About these data: all values are estimated by a machine-learned model of the named method and are neither calculated nor measured. Some random noise has been added.

Here the segregation energy per dopant atom for Te substituting for Si placed at the CuTe (relaxed from COD 1526237)-on-Si(001) interface (remark: an idealized interface) is given by surrogate r2SCAN as about -0.8 eV.
As for the nearest-neighbour configuration of the Co-on-Hf substitution and one Te atom in place of a host O atom in HfSiO4, the binding energy (cost of moving the two defects far apart, all species neutral) with surrogate HSE06 comes out at 3.70 eV.
We report the surrogate HSE06 defect-defect binding energy for interstitial Ni next to one Cu atom in an interstitial position in Ge (Fd-3m) (remark: all defects neutral) as 0.63 eV.
Modelling an interface holding 14.1 atoms of F per square nanometre between Y(0001) and ZrO2(001) (tetragonal zirconia structure) (remark: this method failed a lab check: a work of adhesion's change between two substrates) with surrogate r2SCAN+rVV10, one finds that the work of separation is 1.63 J/m².
The surrogate r2SCAN+rVV10 prediction for the work of separation after relaxation of the Pb(111)/La2SiO5(100) (X1 oxyorthosilicate structure) interface after the addition of C at 0.60 monolayer coverage (remark: this method failed a lab check: a work of adhesion's change between two substrates) is 0.40 J/m2.
Here the pair stabilization energy (energy saved by combining two neutral defects into a neutral complex) for a defect pair in silicon with interstitial W next to Y at a site normally held by Si is given by surrogate HSE06 as 2.3 eV.
Our surrogate HSE06 estimate of the total complex binding energy (summed formation energies of the neutral constituents minus that of the neutral cluster) for the vacancy-centred ZnSnV cluster in germanium is 1.96 eV.
For Ba(110) in contact with TaN-ended ε-Fe2N-type Ta2N(10-11) across an interface containing Cl at 12.7 atoms per nm² (remark: not checked against measurements), surrogate r2SCAN gives the separation energy per unit area (after relaxation, impurity kept on the side that minimizes the energy) as 0.24 J/m2.
Surrogate r2SCAN interface segregation energy (referenced to the dopant inside the semiconductor, negative if the best interface site attracts it) for substitutional C on the Si site sitting between the NiB film and the Si(110) surface (remark: an idealized interface): -0.5 eV.
The surrogate r2SCAN+rVV10 number for the work of separation (relaxed, with the impurity staying on whichever surface gives the lower energy) of Ag(001) on rutile-type SnO2(101) with 3.1e14 O atoms per square centimetre trapped beneath the film (remark: this method failed a lab check: a work of adhesion's change between two substrates) is about 1.79 J/m2.
Q: What is the surrogate HSE06 total cluster binding energy for a monovacancy with two Mg and two Ga substituted in its first shell in Si (remark: all defects neutral)? A: 6.01 eV.
We consider Ni(111) on corundum-type Al2O3(11-20) with a sheet density of 1.1e15 C atoms per cm² between them (remark: this method failed a lab check: a work of adhesion's change between two substrates), for which the surrogate r2SCAN+rVV10 interfacial work of separation (both surfaces relaxed, impurity retained by the one that binds it more strongly) is 0.3 J/m2.
